Properties predicted by machine learning for known or invented materials

Li2MnSiS4 [Pna21]; ML-r2SCAN meta-GGA; electronic permittivity 4.33
La2ScGaO6 [P21/c]; ML-HSE06 hybrid DFT; electronic permittivity 4.34
CuRb3P2S2 [P-4m2]; ML-r2SCAN meta-GGA; electronic permittivity by r2SCAN 4.39
Bi3InO6 [R3m]; ML-r2SCAN meta-GGA; electronic permittivity by r2SCAN 5.85